Estimates from a network trained on simulations (not first-principles results).

When NiO2Pt(101) surface in #139 is calculated with ML-r2SCAN, the surface energy γ is 1.10 J/m².

When the GaN–La0.9Sc0.1O1.09N0.27 interface is calculated with ML-r2SCAN with hybrid band edges (remark: a learned potential made the glass; this method failed a lab check), the conduction band discontinuity (La0.9Sc0.1O1.09N0.27 minus GaN) is 0.90 eV.

When In4ZnP4Se in #1 (temperature: 300) is calculated with ML-r2SCAN+rVV10, the mean κ_lat at 300 K with no phonon–isotope scattering (r2SCAN phonon BTE) is 16.5 W/mK.

When the Ir/4H-SiC (000-1) interface is calculated with ML-r2SCAN with HSE06 band edges (remark: this method failed a lab check), the Schottky barrier height for electrons is 1.08 eV.

When Ni2Ge(110) surface in #225 is calculated with ML-r2SCAN, the surface energy γ is 1.52 J/m².

We ran ML-r2SCAN+rVV10 on Ca2KF5(001) surface in #12 and found that its VBM depth below vacuum is 7.30 eV.

When VTaO5 in #7 is calculated with ML-DD-r2SCANH with spin-orbit coupling, the predicted bandgap energy is 4.14 eV.

We ran ML-r2SCAN on the dilute limit of Cu doping in Hf in #194 and found that its enthalpy of solution from the pure element is 0.66 eV.

We ran ML-r2SCAN+rVV10 on amorphous Al84W16 oxide (remark: a learned potential made the glass) and found that its E_form is -2.98 eV per atom.

When AlGa5Ag4 in #10 is calculated with ML-LDA, the B_0 is 93 GPa.

When V2N in #162 is calculated with ML-r2SCAN (remark: without LO-TO splitting), the ω_max(Γ) is 661 cm^-1.

When an As_Zn center in ZnTe in #160 is calculated with ML-HSE06 (remark: further charges may be stable), the charge-state transition level (0/-1) referenced to the VBM is 1.35 eV.

We ran ML-r2SCAN+rVV10 on amorphous Co62In38 oxide (remark: a learned potential made the glass) and found that its E_form is -1.71 eV per atom.

We ran ML-r2SCAN on LuPaO4 in Pm and found that its electron band mass is 6.7 mₑ.

We ran ML-r2SCAN with HSE06 band edges on the YAg/BeTe (110) interface (remark: this method failed a lab check) and found that its Schottky barrier height for electrons is 1.10 eV.

When Ga2Sr2Te5(22-3) surface in #9 is calculated with ML-r2SCAN, the VBM depth below vacuum is 5.16 eV.

We ran an ML model of a learned potential on a-Al-Ta-Si-O (cation ratio Al:Ta:Si = 58:24:18) and found that its density is 4.12 g/cm^3.

When Y2Ag4P8RuO29 in #156 is calculated with ML-HSE06, the static relative permittivity is 9.1.

We ran ML-HSE06 with spin–orbit coupling on Mg0.375Zn0.625O/In0.375Al0.5Ga0.125N on In0.375Al0.625N(10−10) (remark: this method failed a lab check) and found that its valence-band edge of Mg0.375Zn0.625O above that of In0.375Al0.5Ga0.125N is -0.34 eV.

We ran ML-r2SCAN on the crystalline Zr3CrN4–HfSiO4 interface, interfacial oxygen 2 nm⁻² (remark: a learned potential made the glass; this method failed a lab check) and found that its EWF is 4.35 eV.

We ran ML-r2SCAN+rVV10 on SrPa2S6 in P-31m and found that its hole mass is 1.76 mₑ.

When Sn5Al3Mg4Ca7 in #12 is calculated with ML-r2SCAN, the unscreened plasma frequency is 2.07 eV.

When Dy2RbCl7 in #62 is calculated with ML-r2SCAN+rVV10, the electron band mass is 2.05 mₑ.

We ran ML-r2SCAN on beta-Cu2As2O7 and found that its electron band mass is 4.2 mₑ.